Surrogate-model predictions

Calculations on the B-Zn pair (B$_\text{Si}$–Zn$_\text{C}$) in 4H-SiC with ML-hybrid DFT (HSE06) yield a binding energy of the complex (energy released on pairing) for B$_\text{Si}^{-1}$ + Zn$_\text{C}^{+1}$ → (B$_\text{Si}$–Zn$_\text{C}$)$^{0}$ of 2.06 eV.
Calculations on the C-Sn pair (C$_\text{O}$–Sn$_\text{Al}$) in α-Al$_2$O$_3$ with estimated hybrid DFT (HSE06) yield a binding energy of the complex (energy released on pairing) for neutral defects of 3.95 eV.